Estimated by a model fitted to DFT

| Compound | Method | Remark | Result |
|---|---|---|---|
| R-3m PdCoO2(01-12) on F-43m LiAlGe(110) | surrogate r2SCAN+rVV10 | this method failed a lab check: work of separation | ideal work of separation (W_sep) 2.1 J m-2 |
| Ca(111)/Si3N4(0001) (β-silicon nitride type) | surrogate r2SCAN+rVV10 | this method failed its lab check | separation work 2.4 J m-2 |
| Pa-3 PtAs2(110) on Pnma SrZrO3(001) | surrogate r2SCAN+rVV10 | - | ideal work of separation (W_sep) 1.2 J m-2 |
| TiSi2(010) [Fddd]/HfO2(111) [Fm-3m] stack | surrogate r2SCAN+rVV10 | this method failed a lab check: work of separation | ideal work of separation (W_sep) 1.1 J m-2 |